- P4/nmm LaSF(001) on P21/c La2SiO5(100): ML-r2SCAN+rVV10 (remark: this method failed a lab check) work of separation 0.69 J/m²